Estimates, from a fitted model

For each compound: ML-estimated static dielectric constant; ML-estimated Debye characteristic temperature [K]; ML-estimated temperature of fusion [K]; ML-estimated bulk modulus [GPa]
NaDySe$_{2}$O$_{8}$: 9.4, 350, 1100, 70
Ba2InNb0.94Ta0.06Mo0.02O6.06: 31.2, 452, 2300, 151
Ba$_{0.6}$Sr$_{1.4}$NbInLa$_{0.036}$O$_{6.05}$: 27.7, 454, 2200, 147
Be$_{0.09}$Mg$_{0.91}$O: 10.2, 912, 2500, 164
ScNd$_{2}$TaO$_{7}$: 26.2, 454, 2400, 156
manganese(IV) chloride (MnCl$_{4}$): 4.85, 188, 410, 12.5
MgHfN$_{2}$: 36.7, 570, 2800, 193
SrCo2Si2O8: 7.8, 433, 1700, 82
BaCa(MoO$_{4}$)$_{2}$: 9.8, 333, 1700, 64
GdBiO$_{3}$: 26.7, 283, 1700, 86
Ti$_{5}$Mn$_{2}$Ge$_{3}$Pb$_{3}$O$_{24}$: 59, 404, 1400, 108
CsZnF3 (Pm-3m): 8.7, 329, 1000, 67
Na2Si8O17: 5.9, 573, 1400, 65
Sc$_{0.22}$Al$_{0.78}$N: 13.4, 801, 2400, 177
Li$_{4}$ZnSi$_{2}$H$_{8}$I$_{2}$O$_{2}$: 6.3, 247, 630, 16.0
Ba$_{2}$NBr: 24.6, 187, 1400, 40.6
MgSr$_{3}$Te$_{4}$O$_{12}$: 10.3, 295, 1300, 49.1
Mg$_{0.26}$Fe$_{0.74}$O (No. 225): 15.1, 533, 1800, 153
P$_{2}$PdS$_{6}$ (No. 162): 8.8, 215, 790, 20.3
BaSiWO$_{6}$: 18.7, 373, 1700, 85
Ho$_{2}$Zn$_{2}$SiO$_{7}$: 12.5, 443, 1800, 152
CaTaCl$_{2}$P: 10.9, 244, 1300, 42.4
AgHSeO$_{4}$: 7.6, 205, 560, 35.7
Cu$_{3}$SO$_{6}$: 8.6, 375, 1100, 66